Estimates, from a fitted model

Each compound, then its ML-estimated static dielectric constant
FeYHf2O7 is 21.8
PtScO3 is 15.4
Pb2S3 is 46.4
MnTl4I6 [P4/mnc, No. 128] is 15.4
CaSr2Si2Se7 is 10.7
EuTiNbO6 is 33.8
PdTl2O2 is 32.9
W0.99Nb0.01O2.971 is 71
CaTi2(BO4)2 is 20.0
ZnN34O4 [R-3m, No. 166] is 3.47
MgZrTa2In2O11 is 21.8
Ce2Na9P3O16 is 8.5
Nb2NdKO7 is 52
Sn0.97Nb0.03O2 is 13.1
TlO2N [Imm2, No. 44] is 10.5
Sr2Nd2Sn3O11 is 18.3
Zn0.2Ga1.8S3 is 9.2
Ba3B7BrO13 is 7.6
FeSCl is 8.6
SrSm2CuO5 is 18.5
NiO4Sc2 is 12.9
CaAgAsO4 is 9.8
ErNbO4 is 18.2
Ba2LiIO6 is 13.4